SrCl2(110) [Fm-3m] on top of Ba2SnO4(001) [I4/mmm] by ML-r2SCAN+rVV10 (remark: this method failed a lab check) → interface separation energy 0.56 J m-2
BaCu2S2(001) [Pnma] on top of ZrTe(10-10) [P-6m2] by ML-r2SCAN+rVV10 (remark: this method failed a lab check) → interface separation energy 0.82 J m-2